Machine-learning estimates, not calculations

{"formula": "V6Si5(110) on strontium(0001)", "xc": "ML-r²SCAN+rVV10", "work of separation [J/m²]": 2.13}
{"formula": "calcium(110) on TiRu(111)", "xc": "ML-r²SCAN+rVV10", "work of separation [J/m²]": 2.71}
{"formula": "Co2FeAl(110) on CaAg(001)", "xc": "ML-r²SCAN+rVV10", "work of separation [J/m²]": 2.36}
{"formula": "tantalum diarsenide (10-1) on CoSn(0001)", "xc": "ML-r²SCAN+rVV10", "work of separation [J/m²]": 2.52}
{"formula": "cubic tantalum nitride (100) on MgSe2(100)", "xc": "ML-r²SCAN+rVV10", "remark": "this method failed a lab check: work of separation", "work of separation [J/m²]": 1.41}
{"formula": "OsAl2(001) on cadmium telluride (100)", "xc": "ML-r²SCAN+rVV10", "work of separation [J/m²]": 1.11}
{"formula": "silver(111) on Ta2AlC(0001)", "xc": "ML-r²SCAN+rVV10", "work of separation [J/m²]": 3.37}
{"formula": "nickel(001)/ruthenium diboride (210) stack", "xc": "ML-r²SCAN+rVV10", "remark": "this method has passed no lab check, and failed one on pairs that react", "work of separation [J/m²]": 4.1}
{"formula": "TaNi2(001) on zirconium silicon selenide (001)", "xc": "ML-r²SCAN+rVV10", "work of separation [J/m²]": 1.71}
{"formula": "CsHgF3(110) on rubidium selenide (110)", "xc": "ML-r²SCAN+rVV10", "work of separation [J/m²]": 0.82}
{"formula": "zirconium(0001) on ScNi2(111)", "xc": "ML-r²SCAN+rVV10", "work of separation [J/m²]": 4.38}
{"formula": "lanthanum tristannide (110) on gold(110)", "xc": "ML-r²SCAN+rVV10", "work of separation [J/m²]": 2.22}
{"formula": "Pmmn Cu3Sn(001) on P63/mmc Ti3AlC2(0001)", "xc": "ML-r²SCAN+rVV10", "work of separation [J/m²]": 3.48}
{"formula": "Ni3Sn4(001) on uranium trioxide (100)", "xc": "ML-r²SCAN+rVV10", "remark": "this method failed a lab check: work of separation", "work of separation [J/m²]": 0.94}
{"formula": "NiMnSb(100) on lanthanum copper oxysulfide (001)", "xc": "ML-r²SCAN+rVV10", "remark": "this method failed a lab check: work of separation", "work of separation [J/m²]": 2.52}
{"formula": "dinickel germanide (101) on thorium tetrachloride (101)", "xc": "ML-r²SCAN+rVV10", "remark": "this method failed a lab check: work of separation", "work of separation [J/m²]": 0.37}
{"formula": "MgCu2(111) on sodium(110)", "xc": "ML-r²SCAN+rVV10", "work of separation [J/m²]": 1.39}
{"formula": "ruthenium aluminide (110) on lanthanum fluoride selenide (0001)", "xc": "ML-r²SCAN+rVV10", "remark": "this method failed a lab check: work of separation", "work of separation [J/m²]": 1.02}
{"formula": "lead telluride (100) on potassium zinc fluoride (100)", "xc": "ML-r²SCAN+rVV10", "work of separation [J/m²]": 0.47}
{"formula": "Pnnm CrB4(100) on P63/mmc Ru(10-10)", "xc": "ML-r²SCAN+rVV10", "work of separation [J/m²]": 5.47}
{"formula": "iron(110)/rutile-type silica(100) stack", "xc": "ML-r²SCAN+rVV10", "remark": "this method failed a lab check: a work of adhesion's change between two substrates", "work of separation [J/m²]": 0.87}
{"formula": "I4/mcm Ta2Ni(110) on Fd-3m ZnGa2O4(100)", "xc": "ML-r²SCAN+rVV10", "remark": "this method failed a lab check: work of separation", "work of separation [J/m²]": 4.1}
{"formula": "dimolybdenum carbide (010) on platinum monogermanide (101)", "xc": "ML-r²SCAN+rVV10", "work of separation [J/m²]": 3.38}
{"formula": "nickel germanide (011) on Ti2GaN(0001)", "xc": "ML-r²SCAN+rVV10", "work of separation [J/m²]": 3.87}